Li on Cd's site in Cd3BeSe4 (space group P-43m) was studied in ML-r²SCAN+rVV10 with HSE06 band edges (remark: further charges may be stable), where its transition level above valence band (0/-1) equals 0.2 eV.

Substitutional Ni on the Cu site in YCuS2 (space group Pnma) was studied in ML-r²SCAN with HSE06 band edges (remark: further charges may be stable), where its transition level above valence band (0/-1) equals 1.9 eV.

Within ML-HSE06, Sr3TiO5 (space group Pmmn) is found to have a predicted band gap of 4.4 eV.

Ga9S (space group P4/m) was studied in ML-r²SCAN, where its formation energy equals 0.0 eV per atom.

Within ML-r²SCAN+rVV10, a (010) slab of Ag2SiS3 (space group P21/c) is found to have a surface energy of 0.4 J/m².

Within ML-PBEsol + spin-orbit coupling, La2AlSn2Pt (space group Pnma) is found to have a phonon-limited resistivity at 300 K of 91 μΩ cm.

Ga9Ge7Te57S27 glass (at.%) was studied in ML-r²SCAN+D3 (remark: a learned potential made the glass), where its predicted gap without tail states equals 1.1 eV.

Within ML-HSE06, a (11-20) slab of Ra4Zn3F14 (space group P-62m) (from the bulk band edges) is found to have an ionization energy of 8.3 eV.

Within ML-r²SCAN, a neutral P vacancy in LaYP (space group P63/mmc) (P-rich) is found to have a formation energy of 4.4 eV.

Within ML-HSE06, BaPa4Ag4HgS14 (space group P21/m) is found to have an electronic permittivity of 7.6.

Within ML-HSE06 + spin-orbit coupling, Ge/GaAs0.6875P0.3125 on AlAs0.6875P0.3125(001) (remark: this method failed a lab check) is found to have a hole barrier from the first layer into the second of 0.8 eV.

MgSb2O6(001) on Hg2GeSe4(001) was studied in ML-r²SCAN+rVV10 with HSE06 band edges, where its valence offset (film less substrate) equals -1.4 eV.